Estimates, from a fitted model

ML-estimated band gap [electronvolts]:
SrPrAgS$_3$ 2.51
CsCdP$_3$S$_9$ 3.07
Bi3BSeO9 3.06
SrSm$_2$ZnO$_5$ 4.54
Ga$_{0.92}$Sb$_{1.08}$Se$_{0.15}$ 0.62
Rb2FeNb2Se11 1.07
LaVZn$_2$O$_6$ 2.89
CuIn$_{0.4}$Ga$_{0.6}$S$_2$ 1.95
Ir$_{0.9}$Sb$_{0.798}$Bi$_{0.042}$Se 0.93
Ca(AuO)$_2$ 2.76
Tl2GeS2Se 1.77
La$_{0.13}$Pb$_{0.87}$MnO$_3$ 1.81
CsDyZn$_{0.99}$Hg$_{0.01}$S$_3$ 3.26
Hg$_2$GdInTe$_5$ 0.93
Sn0.07Ca0.93Se 3.40
Al$_2$Ga$_3$Ag$_3$Se$_8$S 2.34
KYSe$_{0.04}$S$_{1.96}$ 3.93
Ga$_{1.51}$Sb$_{0.49}$Te$_{0.3}$ 0.61
ZnW$_{0.4}$Mo$_{0.6}$O$_4$ 3.47
Na2Si1.97Sn0.03Hg3S8 2.86
PRhO$_4$ 2.48
Li$_{0.96}$Cu$_{0.04}$NbN$_2$ 1.64
Ga$_{0.82}$In$_{0.18}$Se 1.91
H$_7$Br$_{10}$FO$_4$ 2.67
Hf0.2Zr0.8Se2 (P-3m1) 1.00
Rb$_2$Te$_3$Os$_3$O$_{16}$ 1.51
Na$_5$AlSe$_4$ 3.01
Te2Mo3Se7I10 1.20
EuCu$_2$Se$_2$ 1.73
Cs$_{0.15}$Rb$_{0.85}$I 5.69
Ge$_3$WO$_6$ 2.42
Sm2Cu0.8Zn0.2O4 2.05